Estimates, from a fitted model

Columns: ML-estimated formation enthalpy [eV per atom]; ML-estimated bulk modulus [GPa]; ML-estimated shear modulus [GPa]; ML-estimated Debye temperature [kelvins]
Ge3Os | -0.10 151 80 352
KSbHI3O10 | -0.9 31.9 18 232
Cu0.61Al2.21S0.05O4 | -3.0 187 90 747
TbS3 (Cmcm) | -1.5 56 32 268
SbFe | -0.08 84 57 315
LiICl2 | -1.1 14.7 6.1 158
Mn2H | -0.04 150 90 562
Li2SiS3 | -1.2 39.6 18 379
Co6.16Mo6.84 | -0.03 252 100 430
YbNi | -0.34 76 28 202
Rb6I4O | -1.6 13.9 6.7 120
Al2GaMn | -0.22 101 60 439
HoBrO | -3.3 46.6 28 234
WMo2 | -0.03 284 140 420
CaCo2 (Fd-3m) | -0.04 92 37 321
Sm3DyCoS7 | -2.0 77 36 289
CsPd | -0.08 18.9 7.0 107
LaRu (Pm-3m) | -0.22 86 25 182
Ag2Se2 | -0.10 40.8 11 152
LiZnF3 | -2.9 79 39 464
AlS | -1.2 31.9 21 323
NiCl2O6 | -0.31 28.1 17 310
Mg2SmCl7 | -2.4 26.3 13 239
Ru2MgSb | -0.29 171 90 376
EuBi3 | -0.58 43.4 16 124
CsAuCl4 | -1.1 12.1 4.9 111
Al3Rh | -0.67 138 75 478
Mg3N | -0.48 61 34 502
Zn(BF4)F (P4/n) | -2.9 28.4 19 321
YCoIn4 | -0.34 80 40 257
HoMo5 (F-43m) | 0.00 195 75 334
MoOsRu7Si | -0.13 298 140 410